Source of all values: a machine-learned model estimating the named method's output, not calculations or measurements. Some random noise has been added.

We consider the nearest-neighbour configuration of the Br-on-Si substitution and C on the Si sublattice in Si (Fd-3m), for which the ML-estimated HSE06 neutral-pair binding energy (positive when the pair is more stable than its separate neutral parts) is 1.2 eV.
Within the ML-estimated HSE06 approximation, the association energy (energy released on pairing, with all species neutral) for Na at an interstitial site paired with Re at a site normally held by Si at nearest-neighbour distance in SiGe takes the value 1.7 eV.
According to ML-estimated HSE06, the binding energy for Pd on the Si sublattice with the N_i defect as its nearest neighbour in SiGe (F-43m) (remark: all defects neutral) equals 1.35 eV.
Within the ML-estimated HSE06 approximation, the binding energy (neutral pair relative to its separate neutral parts, positive if bound) for the nearest-neighbour pair of interstitial Ta and the Pd interstitial in SiGe, ordered as zinc blende (the real alloy is random) takes the value 1.10 eV.
The entry for a single Sr atom replacing Ge paired with an extra Ni atom between lattice sites at nearest-neighbour distance in SiGe (F-43m) records the ML-estimated HSE06 binding energy (separated minus paired, all defects neutral) as 2.6 eV.
If you need the defect-pair binding energy for the nearest-neighbour pair of Sb occupying one Si site and substitutional Co on the Si site in SiGe (remark: all defects neutral), ML-estimated HSE06 gives 1.8 eV.
